formula; space group; method; result
MgSi5AuSe8S; P-42m; ML-r²SCAN+rVV10; conduction-band effective mass parallel to the ab plane 0.70 m_0
Br3Cl6FrIn4; P2_1/c; ML-r²SCAN+rVV10; predicted change in the smallest direct energy gap per unit volumetric strain 1.17 eV